A fitted model's guesses for materials that may not exist

We ran ML-r2SCAN on Mg dissolved in W at 700 K and found that its Gibbs energy of GB segregation is -0.75 eV. We ran ML-r2SCAN on Re dissolved in Ta at 500 K and found that its Gibbs energy of GB segregation is -0.16 eV. We ran ML-r2SCAN on Bi in Cu at 500 K and found that its Gibbs energy of GB segregation is -1.04 eV. When Mo in Al at 850 K is calculated with ML-r2SCAN, the Gibbs energy of GB segregation is -0.33 eV. We ran ML-r2SCAN on Zr dissolved in Ag at 900 K and found that its Gibbs energy of GB segregation is -0.12 eV. We ran ML-r2SCAN on Mn dissolved in Ag at 800 K and found that its Gibbs energy of GB segregation is -0.01 eV. We ran ML-r2SCAN on K dissolved in Ni at 450 K and found that its Gibbs energy of GB segregation is -2.03 eV. When Tc dissolved in W at 450 K is calculated with ML-r2SCAN, the Gibbs energy of GB segregation is -0.67 eV. We ran ML-r2SCAN on Tl in Cu at 400 K and found that its Gibbs energy of GB segregation is -0.77 eV. When Te dissolved in Ir at 900 K is calculated with ML-r2SCAN, the Gibbs energy of GB segregation is -1.29 eV. When V dissolved in Ru at 700 K is calculated with ML-r2SCAN, the Gibbs energy of GB segregation is -0.18 eV. When Hf dissolved in Rh at 850 K is calculated with ML-r2SCAN, the Gibbs energy of GB segregation is -0.33 eV. When In dissolved in Ag at 550 K is calculated with ML-r2SCAN, the Gibbs energy of GB segregation is -0.13 eV. When Cr in W at 750 K is calculated with ML-r2SCAN, the Gibbs energy of GB segregation is -0.59 eV. When B dissolved in Ru at 600 K is calculated with ML-r2SCAN, the Gibbs energy of GB segregation is -1.66 eV. We ran ML-r2SCAN on In dissolved in Ag at 650 K and found that its Gibbs energy of GB segregation is -0.12 eV. When Bi dissolved in Cu at 400 K is calculated with ML-r2SCAN, the Gibbs energy of GB segregation is -1.05 eV. When Be dissolved in Cu at 500 K is calculated with ML-r2SCAN, the Gibbs energy of GB segregation is -0.41 eV. We ran ML-r2SCAN on Nb dissolved in Al at 900 K and found that its Gibbs energy of GB segregation is -0.36 eV. We ran ML-r2SCAN on Co dissolved in Mo at 500 K and found that its Gibbs energy of GB segregation is -1.07 eV. We ran ML-r2SCAN on Sr dissolved in Mo at 650 K and found that its Gibbs energy of GB segregation is -2.23 eV. When C dissolved in Co at 450 K is calculated with ML-r2SCAN, the Gibbs energy of GB segregation is -0.69 eV. We ran ML-r2SCAN on Sn in W at 400 K and found that its Gibbs energy of GB segregation is -1.54 eV. We ran ML-r2SCAN on Au dissolved in Ti at 500 K and found that its Gibbs energy of GB segregation is -0.34 eV.